{"compound": "ZnInAsSe", "space_group": "#160", "system": "Zn-on-In antisite", "method": "ML-r2SCAN+rVV10 with HSE06 band edges", "remark": "further charges may be stable", "(0/1−) level's depth below the conduction band minimum [eV]": 1.1}
{"compound": "HgCd2S3", "space_group": "#9", "system": "substitutional Li on the Hg site, in the growth regime where the defect forms most readily", "method": "ML-r2SCAN+rVV10 with HSE06 band edges", "remark": "further charges may be stable", "formation energy E_f of the defect with charge 0 for a Fermi level at the top of the valence band [eV]": 1.1}
{"compound": "W (110)/orthorhombic perovskite-type SrSnO3 (001) stack", "method": "ML-r2SCAN+rVV10", "remark": "this method failed a lab check", "work of adhesion (capped at twice the metal surface energy) [J m⁻²]": 3.1}
{"compound": "Cs2CoVS4", "space_group": "#70", "method": "ML-r2SCAN+rVV10 shifted to the HSE06 gap", "absorption threshold for vertical transitions at α = 1 μm⁻¹ [eV]": 1.8}
{"compound": "Sc6TeO12", "space_group": "#148", "system": "at 300 kelvin", "method": "ML-r²SCAN", "coherence contribution to lattice thermal conductivity in percent": 9}
{"compound": "YPO3", "space_group": "#148", "method": "ML-r2SCAN+rVV10", "hole effective mass along the c axis [m_e]": 4}
{"compound": "ZnHgTe2", "space_group": "P-4m2", "method": "ML-r2SCAN+rVV10 shifted to the HSE06 gap", "long-wavelength index of refraction": 3.1}
{"compound": "Cs7Li21Fe4S19", "space_group": "C2/m", "method": "ML-r²SCAN", "largest phonon frequency in the Brillouin zone [cm⁻¹]": 471}
{"compound": "BaMn8O16", "space_group": "P-31m", "method": "ML-HSE", "α_e [Å³ per formula unit]": 44}
{"compound": "ordered K0.5Rb0.5Rh2Se4", "space_group": "#227", "method": "ML-r²SCAN", "ε_2^inter(2 eV)": 11}
{"compound": "PdPt6Ge", "space_group": "#69", "method": "ML-r²SCAN", "D(E_F) [per eV per atom]": 1.0}
{"compound": "Pu2Ta2Fe3O12", "space_group": "#47", "method": "ML-r²SCAN", "cohesion energy [eV/atom]": 6.4}
{"compound": "ScHf4C4", "space_group": "I4/m", "method": "ML-r²SCAN", "ε_2^inter(1.5 eV)": 14}
{"compound": "In0.1875Ga0.8125P0.1875Sb0.8125/Hg0.375Zn0.625Se0.625Te0.375 heterostructure on GaSb(001)", "method": "ML-HSE06+SOC", "predicted bandgap of In0.1875Ga0.8125P0.1875Sb0.8125 [eV]": 0.44}
{"compound": "ReRuOs", "space_group": "Ama2", "method": "ML-r²SCAN", "smallest principal Drude plasma energy ħω_p [eV]": 5.7}
{"compound": "MnCoB4Os", "space_group": "#71", "method": "ML-r²SCAN", "DOS spin polarization at E_F [%]": -9}